Surrogate-model predictions

| formula | functional | remark | result |
|---|---|---|---|
| P63/mmc Ru2B3(10-10) on P63/mmc WSe2(0001) | ML-r2SCAN+rVV10 | this method failed a lab check: work of separation | interface separation energy 0.96 J m⁻² |
| Cr3Si(100) on top of Ti4O5(100) | ML-r2SCAN+rVV10 | - | interface separation energy 3.23 J m⁻² |
| TiH2(101) on top of Pt(100) | ML-r2SCAN+rVV10 | - | interface separation energy 4.35 J m⁻² |
| Pm-3m ScAl3(100) on Fm-3m NbN(100) | ML-r2SCAN+rVV10 | - | interface separation energy 1.97 J m⁻² |
| NbGe2(0001) on top of Se(10-10) | ML-r2SCAN+rVV10 | this method failed a lab check: work of separation | interface separation energy 1.67 J m⁻² |
| ScGe2(021) on top of LaGa2(0001) | ML-r2SCAN+rVV10 | - | interface separation energy 2.52 J m⁻² |
| Te2O5(001) on top of rhombohedral Al2O3(01-12) | ML-r2SCAN+rVV10 | - | interface separation energy 1.49 J m⁻² |
| Pt(111) on N-terminated TaN(0001) (tungsten carbide structure) | ML-r2SCAN+rVV10 | this method has passed no lab check, and failed one on pairs that react | work of interfacial separation per unit area 2.45 J m⁻² |
| C2/c BiO2(100) on P21/m TiS3(001) | ML-r2SCAN+rVV10 | - | interface separation energy 0.24 J m⁻² |
| NdB6(111) on top of Na(111) | ML-r2SCAN+rVV10 | - | interface separation energy 0.97 J m⁻² |
| Pnma PtGe(001) on I-42m Cu2CdSiTe4(103) | ML-r2SCAN+rVV10 | this method failed a lab check: work of separation | interface separation energy 1.06 J m⁻² |
| Pb(001) on GeO2(0001) (quartz structure) | ML-r2SCAN+rVV10 | this method failed a lab check: a work of adhesion's change between two substrates | work of interfacial separation per unit area 0.38 J m⁻² |
| Pnma CsPbBr3(010) on R-3m KDyS2(10-14) | ML-r2SCAN+rVV10 | - | interface separation energy 0.63 J m⁻² |
| LuNbO4(010) on top of K2PtS2(001) | ML-r2SCAN+rVV10 | - | interface separation energy 0.38 J m⁻² |
| P-62m Yb3Si5(10-11) on P63/mmc MoS2(0001) | ML-r2SCAN+rVV10 | this method failed a lab check: work of separation | interface separation energy 0.86 J m⁻² |
| hexagonal NbN(10-11) on top of PtCoO2(01-12) | ML-r2SCAN+rVV10 | - | interface separation energy 3.65 J m⁻² |
| TiSi2(001) [Fddd] on top of PtF4(010) | ML-r2SCAN+rVV10 | this method failed a lab check: work of separation | interface separation energy 4.15 J m⁻² |
| Ir(111) on top of PbI2(0001) | ML-r2SCAN+rVV10 | this method failed a lab check: work of separation | interface separation energy 0.53 J m⁻² |
| AuZn(111) on top of Cu(110) | ML-r2SCAN+rVV10 | - | interface separation energy 2.87 J m⁻² |
| Ni3P(100) on top of BaO(100) | ML-r2SCAN+rVV10 | this method failed a lab check: work of separation | interface separation energy 1.4 J m⁻² |
| Ir4Si5(001) on top of Zr3GeO8(101) | ML-r2SCAN+rVV10 | this method failed a lab check: work of separation | interface separation energy 2.24 J m⁻² |
| Ni3B(010) on top of Sr2Sn(001) | ML-r2SCAN+rVV10 | this method failed a lab check: work of separation | interface separation energy 2.34 J m⁻² |
| Pm-3m FeRh(100) on P4/mmm TaRu(101) | ML-r2SCAN+rVV10 | - | interface separation energy 4.11 J m⁻² |
| Cu(111) on top of Bi4Se3(0001) | ML-r2SCAN+rVV10 | - | interface separation energy 1.16 J m⁻² |